Cu8AlSi2 in Immm, (001) surface
functional: ML-r2SCAN meta-GGA
work function: 4.66 eV

tetragonal SnAlFe$_2$(1 1 2) surface in P4/mmm, #123
functional: ML-r2SCAN meta-GGA
work function: 4.33 eV

CaMgSc2Ti5V6N15 in C2, (110) surface
functional: ML-r2SCAN meta-GGA
work function: 2.93 eV

orthorhombic CaSbAs(1 1 0) surface in Cmcm, #63
functional: ML-r2SCAN+rVV10
work function: 4.05 eV

monoclinic CaAsP(1 0 2) surface in Pm, #6
functional: ML-r2SCAN meta-GGA
work function: 3.94 eV

rhombohedral In$_2$Cu$_2$Mg$_3$(0001) surface in R$\bar{3}$m, #166
functional: ML-r2SCAN meta-GGA
work function: 3.72 eV

tetragonal SnNiZr$_4$Sb$_2$(1 1 0) surface in I4/mcm, #140
functional: ML-r2SCAN meta-GGA
work function: 4.34 eV

YMn3Ni2 in Cmmm, (001) surface
functional: ML-r2SCAN meta-GGA
work function: 3.59 eV